Estimated by a model fitted to DFT

1. zinc-blende ZnS (space group F-43m, no. 216), vanadium interstitial migration, charge state +2: surrogate r²SCAN migration barrier 1.26 eV
2. zinc-blende ZnTe (space group F-43m, no. 216), arsenic interstitial migration, charge state +2: surrogate r²SCAN migration barrier 0.63 eV
3. zircon-type ZrSiO<sub>4</sub> (space group I4<sub>1</sub>/amd, no. 141), germanium interstitial migration, charge state 0: surrogate r²SCAN migration barrier 0.4 eV
4. fcc Pt (space group Fm-3m, no. 225), iron–vacancy pair moving on the platinum sublattice: estimated r²SCAN migration barrier 1.27 eV
5. zinc-blende GaSb (space group F-43m, no. 216), lithium–vacancy pair moving on the gallium sublattice, charge state +1: estimated r²SCAN migration barrier 1.23 eV
6. ordered ferroelectric HfZrO<sub>4</sub> (space group Pc, no. 7), aluminum interstitial migration, charge state +1: ML-HSE migration barrier 2.12 eV
7. bixbyite In<sub>2</sub>O<sub>3</sub> (space group Ia-3, no. 206), tungsten interstitial migration, charge state +1: ML-estimated r²SCAN migration barrier 1.62 eV
8. BN (space group P63/mmc), Re migration by the interstitial mechanism, hexagonal, charge +1: ML-estimated r²SCAN migration barrier 0.55 eV
9. fluorite-type CaF<sub>2</sub> (space group Fm-3m, no. 225), boron interstitial migration, charge state +1: surrogate HSE migration barrier 1.41 eV
10. ZnO (space group P63mc), B migration by the vacancy mechanism, wurtzite, on Zn's site, paired with a vacancy of Zn, charge -1: estimated r²SCAN migration barrier 1.85 eV
11. tetragonal SnO (space group P4/nmm, no. 129), tantalum interstitial migration, charge state +2: estimated r²SCAN migration barrier 1.24 eV
12. wurtzite AlN (space group P6<sub>3</sub>mc, no. 186), nickel–vacancy pair moving on the aluminum sublattice, charge state -2: ML-predicted r²SCAN migration barrier 2.57 eV
13. ZnSe (space group F-43m), Ru migration by the interstitial mechanism, zinc-blende, charge +1: surrogate r²SCAN migration barrier 0.62 eV
14. rock-salt TiC (space group Fm-3m, no. 225), vanadium–vacancy pair moving on the carbon sublattice: ML-predicted r²SCAN migration barrier 4.5 eV
15. bixbyite Y<sub>2</sub>O<sub>3</sub> (space group Ia-3, no. 206), nickel interstitial migration, charge state +1: estimated r²SCAN migration barrier 0.93 eV
16. β-Si<sub>3</sub>N<sub>4</sub> (space group P6<sub>3</sub>/m, no. 176), hafnium interstitial migration, charge state +4: surrogate HSE migration barrier 0.68 eV
17. α-quartz SiO<sub>2</sub> (space group P3<sub>2</sub>21, no. 154), carbon interstitial migration, charge state +2: ML-estimated r²SCAN migration barrier 1.62 eV
18. BAs (space group F-43m), Ta migration by the interstitial mechanism, zinc-blende, charge +2: estimated r²SCAN migration barrier 2.8 eV
19. SiC (space group F-43m), Re migration by the interstitial mechanism, 3C, charge 0: estimated r²SCAN migration barrier 1.73 eV
20. fcc Ni (space group Fm-3m, no. 225), antimony–vacancy pair moving on the nickel sublattice: ML-predicted r²SCAN migration barrier 1.31 eV
21. rutile GeO<sub>2</sub> (space group P4<sub>2</sub>/mnm, no. 136), molybdenum interstitial migration, charge state +1: estimated HSE migration barrier 1.52 eV
22. InGaZnO4 (space group P2/m), H migration by the interstitial mechanism, ordered crystalline, charge -1: ML-r²SCAN migration barrier 0.96 eV
23. diamond-cubic Si (space group Fd-3m, no. 227), zinc–vacancy pair moving on the silicon sublattice, charge state -1: ML-r²SCAN migration barrier 1.31 eV
24. garnet Y<sub>3</sub>Al<sub>5</sub>O<sub>12</sub> (space group Ia-3d, no. 230), germanium interstitial migration, charge state 0: surrogate r²SCAN migration barrier 0.58 eV
25. corundum Al<sub>2</sub>O<sub>3</sub> (space group R-3c, no. 167), arsenic–vacancy pair moving on the aluminum sublattice, charge state -1: ML-r²SCAN migration barrier 2.64 eV
26. zinc-blende GaAs (space group F-43m, no. 216), fluorine–vacancy pair moving on the arsenic sublattice, charge state +3: surrogate HSE migration barrier 2.38 eV
27. tetragonal SrTiO<sub>3</sub> (space group I4/mcm, no. 140), tellurium interstitial migration, charge state +6: surrogate HSE migration barrier 2.77 eV
28. zinc-blende AlAs (space group F-43m, no. 216), calcium–vacancy pair moving on the aluminum sublattice, charge state -4: ML-r²SCAN migration barrier 2.13 eV
29. wurtzite BeO (space group P6<sub>3</sub>mc, no. 186), palladium interstitial migration, charge state +2: ML-estimated HSE migration barrier 1.36 eV
30. La2O3 (space group P-3m1), I migration by the interstitial mechanism, hexagonal, charge -1: ML-estimated r²SCAN migration barrier 0.92 eV
31. β-Ga<sub>2</sub>O<sub>3</sub> (space group C2/m, no. 12), carbon–vacancy pair moving on the oxygen sublattice, charge state +2: ML-estimated r²SCAN migration barrier 2.26 eV